Rough figures, taken from calculations and perturbed at random.

Note that the approximate DFT-r2SCAN activation energy for diffusion for migration of the Zr_Pt–V_Pt pair in fcc Pt (#225) is 2.0 eV.
The approximate DFT-r2SCAN result for the activation energy for diffusion of migration of the Ta_Ag–V_Ag pair in fcc Ag (#225) (remark: The lowest form has the vacancy as far from the guest as the definition allows, so they may repel, and be kept together only by the definition) is 1.44 eV.
According to approximate DFT-r2SCAN, the activation energy for diffusion for migration of the W_Co–V_Co pair in hcp Co (#194) equals about 3.14 eV.
In the case of migration of the Cr_Ag–V_Ag pair in fcc Ag (#225), the activation energy for diffusion from approximate DFT-r2SCAN is 1.51 eV.
Result for migration of the Re_Rh–V_Rh pair in fcc Rh (#225), approximate DFT-r2SCAN level, activation energy for diffusion: 4.32 eV.
With the approximate DFT-r2SCAN functional, the activation energy for diffusion for In migration by the vacancy mechanism in W (Im-3m, bcc, on W's site, paired with a vacancy of W) works out to about 5.25 eV.
Approximate DFT-r2SCAN puts the activation energy for diffusion for Co migration by the vacancy mechanism in Ti (P63/mmc, hcp, on Ti's site, paired with a vacancy of Ti) (remark: The search reached its limit of time before it had tried every likely hop, so a lower path is likelier than usual) at 3.2 eV.
Going by approximate DFT-r2SCAN, the activation energy for diffusion for migration of the Nb_Rh–V_Rh pair in fcc Rh (#225) should be 3.77 eV.
Estimated activation energy for diffusion for vacancy-mediated vanadium diffusion on the Co sublattice in hcp Co (#194) (approximate DFT-r2SCAN): about 2.6 eV.
Note that the approximate DFT-r2SCAN activation energy for diffusion for migration of the Ru_Co–V_Co pair in hcp Co (#194) is about 2.79 eV.
In the case of Al migration by the vacancy mechanism in W (Im-3m, bcc, on W's site, paired with a vacancy of W), the activation energy for diffusion from approximate DFT-r2SCAN is 5.25 eV.
Q: What is the approximate DFT-r2SCAN activation energy for diffusion for Mg migration by the vacancy mechanism in Au (Fm-3m, fcc, on Au's site, paired with a vacancy of Au)? A: about 0.96 eV.
As for Mg migration by the vacancy mechanism in Ru (P63/mmc, hcp, on Ru's site, paired with a vacancy of Ru), the activation energy for diffusion with approximate DFT-r2SCAN comes out at 4.9 eV.
What does approximate DFT-r2SCAN give for the activation energy for diffusion of Ru migration by the vacancy mechanism in Al (Fm-3m, fcc, on Al's site, paired with a vacancy of Al)? 2.78 eV.
The short answer is that the approximate DFT-r2SCAN activation energy for diffusion for migration of the Au_Ir–V_Ir pair in fcc Ir (#225) is about 4.1 eV.
Entry for migration of the Ru_Mo–V_Mo pair in bcc Mo (#229): approximate DFT-r2SCAN activation energy for diffusion = about 3.89 eV.
The approximate DFT-r2SCAN result for the activation energy for diffusion of migration of the In_W–V_W pair in bcc W (#229) is 5.34 eV.
When migration of the Pt_Ir–V_Ir pair in fcc Ir (#225) is treated with approximate DFT-r2SCAN, the activation energy for diffusion is about 4.03 eV.
